Compound; Symmetry; System; Functional; Remark; Ionization potential (IP) [eV]
Cs5V2Ag3Te8 (11-1) surface; No. 12; from the bulk band edges; ML-r2SCAN+rVV10; -; 3.72
GdAsO4; P21/c; (10-1) surface, from the bulk band edges; ML-DFT-r2SCAN; -; 8.00
Ba2AlWO6; I4/mmm; (114) surface, from the bulk band edges; ML-r2SCAN+U; -; 3.51
SrLa2CoO6 (010) surface; No. 14; from the bulk band edges; ML-DFT-HSE06; -; 5.94
VO2 (100) surface; No. 14; from the bulk band edges; ML-DFT-r2SCAN; -; 6.32
PbTmCuSe3 (100) surface; No. 62; from the bulk band edges; ML-DFT-r2SCAN; 4f levels left out; 4.51
Cs6Sr4Th3Sc2Se16 (10-10) surface; No. 173; from the bulk band edges; ML-DFT-HSE06; -; 4.58
LiSH (110) surface; No. 129; from the bulk band edges; ML-DFT-HSE06; -; 6.26